Predictions of a model fitted to DFT:

GaN (10-10) with a Ca2In overlayer was studied in ML-DFT (r2SCAN), where its interface energy per unit area equals 0.38 J/m2.
BAs (001) with a Pb overlayer was studied in ML-DFT (r2SCAN), where its interface energy per unit area equals 0.53 J/m2.